Estimates, from a fitted model

For each compound: ML-estimated volume per atom [Å³]; ML-estimated polycrystalline bulk modulus [gigapascals]
KErMgSe3 27.3 33.7
TbGe3Ni 17.80 98
K20Si3Sn8O12 26.5 24.5
tetragonal europium nickel silicide (EuNi₂Si₂) (I4/mmm, #139) 15.85 106
Ag₂K₂S₄Ti 24.6 27.5
erbium iridium phosphide (ErIr₂P₂) 15.95 192
yttrium copper arsenide (YCu₄As₃) 16.11 91
tetragonal erbium cobalt carbide (ErCo₂C₂) (I4/mmm, #139) 11.33 181
Cr₆Cs₃N₁₀O₃₈ 14.26 23.1
Re₄H₉I₂Si 14.00 30.7
ZrClO 18.05 40.7
erbium cobalt oxide (Er₂CoO₄) 12.79 159
Be2Si2AsP3 17.04 99
AuBr₄H₄KO₂ 20.1 12.9
FeH6Pb6IKO3 (P-1) 19.14 27.0
calcium gadolinium bismuth oxide (Ca₄GdBi₃O₁₀) 15.89 73
Ba2NdB2ClO6 16.23 70
cobalt copper sulfide (CoCuS₂) 16.05 98
intermetallic HfIn₂ 21.8 89
orthorhombic Ca₂B₅IO₉ (Pnn2, #34) 12.50 67
sodium indium fluoride (NaInF₄) 12.60 63
dysprosium tin tantalum sulfide (DySnTaS₆) 22.2 46.2
Gd₂NH₃ 12.15 90
Sr4RuH6 16.60 43.1
EuLiSe2 23.4 47.9
NiYTe₃Si 26.0 38.2
orthorhombic ZnRb₂Si₃Se₈ (P2₁2₁2₁, #19) 28.4 20.0
Sr1.42Nd0.58CrMoO6 (Fm-3m) 12.27 152
intermetallic K₃GaMg₅ 32.9 18.6
calcium gallium antimonide (Ca₅Ga₂Sb₆) 28.9 43.9
strontium yttrium gallium oxide (Sr₄YGa₃O₁₀) 14.95 98
CrLi₅SO₂ 11.46 62